Rough figures, taken from calculations and perturbed at random

Within approximate HSE06, the nearest-neighbour configuration of the Y-on-Al substitution and interstitial O in α-Al2O3 is found to have a binding energy for all-neutral constituents of 0.63 eV.

A complex of C on the O sublattice and Ga occupying one Zr site at nearest-neighbour separation in monoclinic ZrO2 was studied in approximate HSE06, where its reaction energy gain for C_O(+3) + Ga_Zr(-1) → C_O–Ga_Zr(+2) equals 2.4 eV.

Within approximate HSE06, a complex of Mg replacing a C atom and N substituting for C in diamond is found to have a transition level above valence band (0/-1) of 1.48 eV.

La on Ca's site next to a vacancy of Ca in fluorite CaF2 was studied in approximate HSE06 (remark: the host may rearrange around La_Ca–v_Ca(+1)), where its transition level for +1/0 relative to the VBM equals 1.17 eV.